A fitted model's guesses for known or invented materials (not simulated directly):

formula; space group; functional; elastic shear modulus [GPa]
monoclinic rubidium sodium magnesium fluoride (RbNaMgF₄); P2₁/c; ML-r2SCAN meta-GGA; 29.0
monoclinic Zr₁₀Ga₅Ni₆Sb₅Rh₄; Cc; ML-r2SCAN meta-GGA; 74